Estimates, from a fitted model

ML-estimated bulk modulus B [GPa]:
FeCo2 = 170
Al9GeP3S20 = 31.7
CoBi2O4 = 57
Y12Er2Ge5Te12S7 = 61
K0.9Cs0.1C3 = 27.5
Ti0.78V0.22 = 107
Ba0.92Ni4Sb6.41Sn5.59 (Im-3, #204) = 86
Mo5P2Si = 253
SrFe2Si9 = 119
NdZnO3 = 155
Co(ClO3)2 (P21) = 22.7
Pd2Sc = 147
Ca(VF6)2 (P-1, #2) = 17.6
CoMn2(PO4)2 = 93
Co3As4PbO12 = 73
TaSi = 217